Ta2PtO6 (C2/c, No. 15) by ML-r2SCAN => universal anisotropy index 2.52
Ag3Pd2Ca (P4/mmm, No. 123) by ML-r2SCAN => universal anisotropy index 1.59
Er(SO3)Br (Pnma) by ML-r2SCAN => universal anisotropy index 3.8
Co4YCaSi2B2 (Cmme, No. 67) by ML-r2SCAN => universal anisotropy index 0.37
Ru2ZnO6 (P321, No. 150) by ML-r2SCAN => universal anisotropy index 0.38
FeTa2Mn2 (I4/mmm, No. 139) by ML-r2SCAN => universal anisotropy index 0.272
Bi9Zr12Hf8Sb6 (I-43d, No. 220) by ML-r2SCAN+rVV10 => universal anisotropy index 0.250
Zn2Ca2As (Cmmm, No. 65) by ML-r2SCAN+rVV10 => universal anisotropy index 0.71
Pd5Ag2Au5 (C2/m) by ML-r2SCAN => universal anisotropy index 1.13
SrTiRhP2 (I-4m2) by ML-r2SCAN => universal anisotropy index 1.21
Fe3VSc9Sr (Pmna, No. 53) by ML-r2SCAN => universal anisotropy index 0.45
Ga4Sc4Y5 (I4/m, No. 87) by ML-r2SCAN => universal anisotropy index 2.10
Y5Si3Ni3Ge12 (P2/m, No. 10) by ML-r2SCAN => universal anisotropy index 0.197
AsPtTaIn (F-43m, No. 216) by ML-r2SCAN => universal anisotropy index 1.78
RuCe2N (P4/nmm, No. 129) by ML-r2SCAN+rVV10 => universal anisotropy index 0.99
LaThBiTe (R3m) by ML-r2SCAN+rVV10 => universal anisotropy index 3.0
MgInO2 (P63/mmc) by ML-r2SCAN => universal anisotropy index 0.94
Ga6Yb3Ge5 (Immm, No. 71) by ML-r2SCAN => universal anisotropy index 0.40
Bi2InCd2Mn2ScO12 (P3m1, No. 156) by ML-r2SCAN+U => universal anisotropy index 0.243
Au3Zn26La3N7 (R-3m, No. 166) by ML-r2SCAN => universal anisotropy index 0.130
PdSn2Cu9 (P4/mmm, No. 123) by ML-r2SCAN => universal anisotropy index 0.90
Bi2Cd3Sc6Te2S3 (Ibam, No. 72) by ML-r2SCAN => universal anisotropy index 0.43
Bi3Ba4 (I-43d, No. 220) by ML-r2SCAN+rVV10 => universal anisotropy index 0.54
ScMnO3 (Pnma, No. 62) by ML-r2SCAN+U => universal anisotropy index 0.64